Surrogate-model predictions

C2/m NbTe2(10-1) on R-3m SrSn2As2(0001) / ML-estimated r2SCAN+rVV10 / interface separation energy: 0.31 J/m^2
hexagonal WC(10-10) on perovskite LaLuO3(001) / ML-estimated r2SCAN+rVV10 (remark: this method failed a lab check: work of separation) / interface separation energy: 1.75 J/m^2
hexagonal Ru(10-10) on cubic YZn(110) / ML-estimated r2SCAN+rVV10 / interface separation energy: 3.99 J/m^2
Pm-3m VTc(111) on Pm-3m YMg(110) / ML-estimated r2SCAN+rVV10 / interface separation energy: 3.3 J/m^2
orthorhombic V2C(110) on ZrSi2-type HfGe2(010) / ML-estimated r2SCAN+rVV10 / interface separation energy: 4.13 J/m^2
monoclinic BiVO4(11-1) on orthorhombic La3TaO7(001) / ML-estimated r2SCAN+rVV10 / interface separation energy: 0.98 J/m^2
antifluorite Rh2P(100) on cubic ZrB12(100) / ML-estimated r2SCAN+rVV10 / interface separation energy: 4.92 J/m^2
tetragonal Nb3Si(100) on hexagonal Nb5N6(10-10) / ML-estimated r2SCAN+rVV10 / interface separation energy: 4.5 J/m^2
Al2SiO5(101) (andalusite structure)–Re(0001) interface / ML-estimated r2SCAN+rVV10 (remark: this method failed a lab check: a work of adhesion's change between two substrates) / work of interfacial separation per unit area: 1.05 J/m^2
ZrO2(101) (tetragonal zirconia structure)–Al3Sc(111) interface / ML-estimated r2SCAN+rVV10 (remark: this method failed a lab check: a work of adhesion's change between two substrates) / work of interfacial separation per unit area: 1.22 J/m^2
cubic Sr3SnO(110) on fcc Ac(111) / ML-estimated r2SCAN+rVV10 / interface separation energy: 0.74 J/m^2
cubic InSb(100) on tetragonal MgF2(100) / ML-estimated r2SCAN+rVV10 / interface separation energy: 0.34 J/m^2
B2 VTc(111) on rhombohedral RbHoSe2(0001) / ML-estimated r2SCAN+rVV10 (remark: this method failed a lab check: work of separation) / interface separation energy: 0.43 J/m^2
cubic PtSn2(111) on trigonal MgI2(0001) / ML-estimated r2SCAN+rVV10 (remark: this method failed a lab check: work of separation) / interface separation energy: 0.25 J/m^2
rutile IrO2(110) on MoSi2-type TaNi2(112) / ML-estimated r2SCAN+rVV10 / interface separation energy: 4.87 J/m^2
marcasite-type NiSb2(101) on orthorhombic V6Si5(110) / ML-estimated r2SCAN+rVV10 / interface separation energy: 2.09 J/m^2
orthorhombic Pd3S(001) on monoclinic MoO2(10-1) / ML-estimated r2SCAN+rVV10 / interface separation energy: 1.11 J/m^2
hexagonal V2AlC(0001) on cubic Cu3VS4(110) / ML-estimated r2SCAN+rVV10 (remark: this method failed a lab check: work of separation) / interface separation energy: 2.83 J/m^2
rock-salt ThP(100) on cubic LaPd3(110) / ML-estimated r2SCAN+rVV10 / interface separation energy: 2.65 J/m^2
palmierite-type Ba3P2O8(0001) on rhombohedral La4Ti3O12(0001) / ML-estimated r2SCAN+rVV10 / interface separation energy: 1.39 J/m^2
cubic ZrRu(111) on cubic Laves phase HfMo2(111) / ML-estimated r2SCAN+rVV10 / interface separation energy: 4.59 J/m^2
hexagonal Ta3AlC2(0001) on hexagonal TiB2(0001) / ML-estimated r2SCAN+rVV10 / interface separation energy: 8.04 J/m^2
L12 CuAu3(100) on cubic CoAl2O4(100) / ML-estimated r2SCAN+rVV10 (remark: this method failed a lab check: work of separation) / interface separation energy: 1.85 J/m^2
orthorhombic TiGe2(010) on tetragonal TaMoN(001) / ML-estimated r2SCAN+rVV10 / interface separation energy: 1.48 J/m^2